Estimates, from a fitted model

Columns: ML-estimated average atomic volume [Å³ per atom]; ML-estimated thermal conductivity κ [W m⁻¹ K⁻¹]; ML-estimated Debye temperature [kelvin]; ML-estimated temperature of fusion [K]; ML-estimated enthalpy of formation [eV atom⁻¹]
NaZn(GaH4)3, 13.32, 2.25, 250, 325, -0.03
KMnTlS2, 26.2, 1.02, 180, 1095, -0.99
Eu3Al2, 31.1, 2.42, 190, 1098, -0.36
AgCoH4SO6F, 10.15, 0.94, 320, 683, -1.26
K3PH2C2O10, 13.09, 1.03, 330, 761, -1.94
In17H17S2, 17.83, 4.21, 200, 511, 0.05
Ge2LaMg2, 22.8, 9.9, 330, 1551, -0.62
AlFO3Se, 12.13, 3.07, 450, 966, -2.27
ordered Ba0.5Ca0.5Al2O4, 13.30, 2.74, 510, 2057, -3.47
NdTeO3Cl, 17.90, 1.28, 260, 1269, -2.37
NaRbSO4, 14.95, 1.28, 340, 1034, -2.09
O6Rb2SiTe (#146), 15.17, 1.99, 350, 1338, -2.12
RbAsSe4Pb, 30.6, 0.53, 140, 736, -0.51
CsCa0.98Tm0.02Br1.6Cl1.4 (#221), 34.3, 0.84, 180, 1094, -2.49
Cs2PPd3Se6, 28.7, 0.91, 140, 918, -0.65
CdBi0.92In0.08Se2Cl (Pnma), 26.1, 0.51, 170, 945, -0.69
KBaErSe3, 30.4, 1.64, 210, 1641, -2.09
Na2H8Te4Cu3O16, 11.65, 1.51, 310, 786, -1.16
Sb0.2Gd2.8Ni3Se4, 19.76, 1.58, 250, 1614, -1.27
Nd0.9Ce2.1IrO7, 13.54, 3.17, 370, 2087, -3.05
CdHgSe2O7, 14.60, 1.36, 240, 877, -0.92
NbAgSb2, 21.7, 11.6, 250, 1251, -0.20
BaF6Y, 14.54, 2.07, 310, 1058, -3.97
ordered Na1.5Li1.5BiF6 (#230), 13.27, 1.06, 310, 869, -2.74
Ba3LiDyF10, 15.21, 1.90, 310, 1316, -4.13
EuRu2Ge2, 18.49, 13.6, 260, 1723, -0.62
AlH5CNCl2O2, 12.84, 1.23, 290, 469, -1.12
Li3Fe2Mo5Br16, 26.0, 1.02, 160, 712, -0.97
Ni2P2H4PbS10, 17.76, 1.41, 260, 878, -0.39
SmIrIn2 (Fm-3m), 21.8, 15.2, 200, 1605, -0.64
KLiW3O10 (#62), 13.34, 2.54, 320, 1228, -2.26
SbPbNCl4O, 24.7, 0.61, 150, 523, -0.88